amorphous Si0.58La0.23Ti0.19OxNy (N/(N+O) = 0.36); ML-DFT (r2SCAN) (remark: a learned potential made the glass); formation energy: -2.44 eV/atom
amorphous As16Ga8Se76; ML-r2SCAN+D3 (remark: a learned potential made the glass); formation energy: -0.08 eV/atom
amorphous Se72Si10Sn18; ML-r2SCAN+D3 (remark: a learned potential made the glass); formation energy: -0.25 eV/atom
amorphous Sc2O3-SiO2-La2O3 (37 mol% Sc2O3 and 8 mol% La2O3, balance SiO2); ML-DFT (r2SCAN) (remark: a learned potential made the glass); formation energy: -3.40 eV/atom
amorphous SrO-SiO2-La2O3 (41.9 mol% SiO2 and 7.5 mol% La2O3, balance SrO); ML-DFT (r2SCAN) (remark: a learned potential made the glass); formation energy: -3.26 eV/atom
amorphous SiO2-Ta2O5-Y2O3 (30 mol% Ta2O5 and 3.3 mol% Y2O3, balance SiO2); ML-DFT (r2SCAN) (remark: a learned potential made the glass); formation energy: -2.97 eV/atom
amorphous Si0.81Sc0.09Ti0.05Ta0.05OxNy (N/(N+O) = 0.37); ML-DFT (r2SCAN) (remark: a learned potential made the glass); formation energy: -2.20 eV/atom
amorphous Ge36S18Se41Ta5; ML-r2SCAN+D3 (remark: a learned potential made the glass); formation energy: -0.26 eV/atom
amorphous SiO2-MgO-SrO (31 mol% MgO and 29 mol% SrO, balance SiO2); ML-DFT (r2SCAN) (remark: a learned potential made the glass); formation energy: -3.07 eV/atom
amorphous Si64Ta29Y7 oxide; ML-DFT (r2SCAN) (remark: a learned potential made the glass); formation energy: -2.98 eV/atom
amorphous Si68Sc22Y10 oxide; ML-DFT (r2SCAN) (remark: a learned potential made the glass); formation energy: -3.15 eV/atom
amorphous As20Ge7Se59Te14; ML-r2SCAN+D3 (remark: a learned potential made the glass); formation energy: -0.02 eV/atom
amorphous Al2O3-SiO2-Sc2O3 (40 mol% SiO2 and 12.8 mol% Sc2O3, balance Al2O3); ML-DFT (r2SCAN) (remark: a learned potential made the glass); formation energy: -3.16 eV/atom
amorphous SiO2-SrO-Al2O3 (40.6 mol% SrO and 1.5 mol% Al2O3, balance SiO2); ML-DFT (r2SCAN) (remark: a learned potential made the glass); formation energy: -3.12 eV/atom
amorphous As58Ge15Se6Te21; ML-r2SCAN+D3 (remark: a learned potential made the glass); formation energy: 0.08 eV/atom
amorphous Ge17Sb9Se61Si13; ML-r2SCAN+D3 (remark: a learned potential made the glass); formation energy: -0.26 eV/atom
amorphous Ta2O5-doped SiO2 (18.3 mol% Ta2O5); ML-DFT (r2SCAN) (remark: a learned potential made the glass); formation energy: -2.93 eV/atom
amorphous As14Ge13Sb23Se50; ML-r2SCAN+D3 (remark: a learned potential made the glass); formation energy: -0.10 eV/atom
amorphous Si0.7Sr0.3OxNy (N/(N+O) = 0.23); ML-DFT (r2SCAN) (remark: a learned potential made the glass); formation energy: -2.59 eV/atom
amorphous Ge22As9Si12Se57; ML-r2SCAN+D3 (remark: a learned potential made the glass); formation energy: -0.21 eV/atom
amorphous As28S8Se64; ML-r2SCAN+D3 (remark: a learned potential made the glass); formation energy: 0.00 eV/atom
amorphous Si0.78Al0.22OxNy (N/(N+O) = 0.09); ML-DFT (r2SCAN) (remark: a learned potential made the glass); formation energy: -2.74 eV/atom
amorphous Si0.86Ta0.09La0.05OxNy (N/(N+O) = 0.21); ML-DFT (r2SCAN) (remark: a learned potential made the glass); formation energy: -2.48 eV/atom
amorphous Ta0.38Al0.37Si0.25OxNy (N/(N+O) = 0.29); ML-DFT (r2SCAN) (remark: a learned potential made the glass); formation energy: -2.37 eV/atom
amorphous Y0.49Ta0.41La0.1OxNy (N/(N+O) = 0.17); ML-DFT (r2SCAN) (remark: a learned potential made the glass); formation energy: -2.98 eV/atom
amorphous Al0.79Ta0.11Y0.1OxNy (N/(N+O) = 0.25); ML-DFT (r2SCAN) (remark: a learned potential made the glass); formation energy: -2.63 eV/atom
amorphous SiO2-La2O3-Al2O3 (18.4 mol% La2O3 and 17.7 mol% Al2O3, balance SiO2); ML-DFT (r2SCAN) (remark: a learned potential made the glass); formation energy: -3.21 eV/atom
amorphous Si82Mg18 oxynitride with 30% N; ML-DFT (r2SCAN) (remark: a learned potential made the glass); formation energy: -2.28 eV/atom
amorphous SiO2-Sc2O3-Ta2O5 (19.9 mol% Sc2O3 and 8.3 mol% Ta2O5, balance SiO2); ML-DFT (r2SCAN) (remark: a learned potential made the glass); formation energy: -3.12 eV/atom
amorphous Al3As29Ga5Se63; ML-r2SCAN+D3 (remark: a learned potential made the glass); formation energy: -0.14 eV/atom
amorphous Ge26As54S20; ML-r2SCAN+D3 (remark: a learned potential made the glass); formation energy: -0.01 eV/atom
amorphous Si0.74Al0.26OxNy (N/(N+O) = 0.39); ML-DFT (r2SCAN) (remark: a learned potential made the glass); formation energy: -2.14 eV/atom